Rough figures, taken from calculations and perturbed at random.

The association energy (positive = bound) for neutral pair from neutral constituents for Mg on In's site next to Si on In's site in bixbyite In2O3 (Ia-3), according to approximate HSE06, is 2.44 eV.
Approximate HSE06 puts the association energy (positive = bound) for neutral pair from neutral constituents for a Zr–N defect pair (Zr(Al)–N(i)) in wurtzite aluminium nitride at 4.13 eV.
Q: What is the approximate HSE06 association energy (positive = bound) for neutral pair from neutral constituents for an As–F defect pair (As(Si)–F(C)) in 4H-carborundum? A: 2.58 eV.
The approximate HSE06 result for the association energy (positive = bound) for neutral pair from neutral constituents of the In–vacancy pair (In(Si)–Vac(Si)) in diamond cubic elemental silicon is 2.4 eV.
Property: association energy (positive = bound) for neutral pair from neutral constituents; system: S on As's site next to Zn on Ga's site in CuAu-I ordered InGaAs2 (P-4m2, an ordered alloy); approximate HSE06 value: 0.85 eV.
[approximate HSE06] The association energy (positive = bound) for neutral pair from neutral constituents for a H–H defect pair (H(i)–H(i)) in monoclinic zirconium(IV) oxide is about 3.2 eV.
According to approximate HSE06, the association energy (positive = bound) for neutral pair from neutral constituents for an Al–vacancy defect pair (Al(Sc)–Vac(Sc)) in cubic scandium sesquioxide equals about 0.69 eV.
Checked the approximate HSE06 association energy (positive = bound) for neutral pair from neutral constituents for an In–vacancy defect pair (In(Ga)–Vac(N)) in wurtzite gallium mononitride and got 0.74 eV.
Using approximate HSE06, we find that the association energy (positive = bound) for neutral pair from neutral constituents for a S–Sn defect pair (S(O)–Sn(Hf)) in monoclinic hafnium(IV) oxide (remark: a level of S_O–Sn_Hf may be missing) is 0.50 eV.
Applied to a Si–H defect pair (Si(Al)–H(i)) in zincblende aluminium arsenide, approximate HSE06 gives the association energy (positive = bound) for neutral pair from neutral constituents as about 2.8 eV.
Note on a vacancy–H defect pair (Vac(Ca)–H(i)) in fluorite calcium difluoride (remark: the host may rearrange around v_Ca(0)): association energy (positive = bound) for neutral pair from neutral constituents with approximate HSE06 is 6.3 eV.
The entry for a P–H defect pair (P(Si)–H(i)) in zincblende Si0.5Ge0.5 (modeled as an ordered alloy) (remark: P_Si(+1) can rearrange into a lower defect) records the approximate HSE06 association energy (positive = bound) for neutral pair from neutral constituents as about 1.25 eV.
For a B–Ga defect pair (B(Si)–Ga(Si)) in c-elemental silicon, the association energy (positive = bound) for neutral pair from neutral constituents expected from approximate HSE06 is 0.01 eV.
The table lists the approximate HSE06 association energy (positive = bound) for neutral pair from neutral constituents for a C–Cl defect pair (C(O)–Cl(O)) in alpha-aluminum(III) oxide (R-3c) as 5.73 eV.
The approximate HSE06 data give the association energy (positive = bound) for neutral pair from neutral constituents for an As–N defect pair (As(Si)–N(i)) in 4H-carborundum (P6_3mc) (remark: N_i can rearrange into a lower defect) as 1.57 eV.
